Estimates from a network trained on simulations for materials that may not exist (not first-principles results):

Within ML-hybrid DFT (HSE06), KAgTe<sub>2</sub> (space group P4/mbm) is found to have a predicted bandgap energy of 0.79 eV.

the interface of GaN with MgZnO (Mg fraction 0.0625) grown on ZnO(0001) was studied in ML-HSE06 + SOC (remark: this method failed a lab check), where its conduction-band edge of the second layer above that of the first layer equals -0.23 eV.

Within ML-DFT (r2SCAN), Sm(OH)2Cl (space group P21/m) (remark: without LO-TO splitting) is found to have a top zone-centre optical mode of 3775 cm-1.

Lu<sub>4</sub>MgZnO<sub>8</sub> (space group P4/n) was studied in ML-DFT (r2SCAN), where its α<sub>V</sub>/3 at 300 K equals 7.9 ppm/K.

Within ML-r2SCAN+rVV10, Cs<sub>5</sub>ReO<sub>6</sub> (space group C2/m) (remark: without LO-TO splitting) is found to have a top zone-centre optical mode of 732 cm-1.

Within ML-DFT (r2SCAN), CaVO<sub>3</sub>F (space group P2<sub>1</sub>/m) is found to have a conduction-band effective mass of 4.3 m₀.

tetragonal PbF<sub>4</sub> (001) with an orthorhombic YF<sub>3</sub> (010) overlayer was studied in ML-r2SCAN+rVV10 with HSE06 band edges, where its valence-band edge of the film above that of the substrate equals 1.37 eV.

Ti<sub>3</sub>NiB<sub>8</sub> (space group P6/mmm) was studied in ML-r2SCAN, quasi-harmonic to first order, where its mean linear thermal expansion coefficient at 300 K from r2SCAN equals 6.5 ppm/K.

amorphous B54Ba38Cu8 oxide was studied in ML-DFT (r2SCAN) (remark: a learned potential made the glass), where its total dielectric constant (electronic + ionic) equals 9.8.

The (01-12) facet of YAuS<sub>2</sub> (space group R-3m) was studied in ML-RPBE, where its ΔE_Cl (RPBE) equals 0.16 eV.

Within ML-r2SCAN with HSE06 band edges, V<sub>H</sub> in C<sub>5</sub>H<sub>11</sub>NO (space group P2<sub>1</sub>/c) (in the growth that favours it most) (remark: further charges may be stable) is found to have a formation energy for E<sub>F</sub> in the middle of the band gap of 1.51 eV.

Within ML-r2SCAN+rVV10 with HSE06 band edges, orthorhombic PbZrO<sub>3</sub> (001) with an orthorhombic P (010) overlayer is found to have a valence-band edge of the film above that of the substrate of 1.21 eV.